Surrogate-model predictions

| formula | space group | system | method | migration barrier [eV] |
|---|---|---|---|---|
| cubic ZnTe | F-43m | Brᵢ migration, zinc-blende, q=-1 | ML-estimated r²SCAN | 0.97 |